Surrogate-model predictions

| compound | symmetry | case | theory | migration barrier [eV] |
|---|---|---|---|---|
| anatase O2Ti | #141 | migration of the F(O)–V(O) pair, singly positive | ML-estimated HSE | 2.48 |
| monoclinic HfO2 | #14 | migration of the Fe(Hf)–V(Hf) pair, net charge -4 | ML-estimated r²SCAN | 2.84 |
| rhombohedral LiO3Ta | #161 | Si(i) migration, doubly negative | ML-estimated r²SCAN | 1.05 |
| bixbyite In2O3 | #206 | Ni(i) migration, triply positive | ML-estimated HSE | 1.12 |
| 4H-CSi | #186 | migration of the As(C)–V(C) pair, singly positive | estimated r²SCAN | 5.13 |
| Ge | Fd-3m | Sb migration by the vacancy mechanism, diamond-cubic, on Ge's site, paired with a vacancy of Ge, charge -2 | surrogate r²SCAN | 0.97 |
| GaP | F-43m | Br migration by the interstitial mechanism, zinc-blende, charge -1 | ML-estimated r²SCAN | 0.92 |
| zircon-type O4SiZr | #141 | migration of the As(O)–V(O) pair, singly positive | ML-estimated r²SCAN | 2.7 |
| Si | Fd-3m | vanadium migration by the vacancy mechanism, diamond-cubic, on Si's site, paired with a vacancy of Si, charge +1 | ML-predicted r²SCAN | 1.51 |
| zinc-blende AsB | #216 | La(i) migration, triply positive | surrogate r²SCAN | 2.35 |
| Pt | - | migration of the Ge(Pt)–V(Pt) pair | ML-r²SCAN | 0.89 |
| β-N4Si3 | #176 | Pd(i) migration, singly positive | surrogate r²SCAN | 0.28 |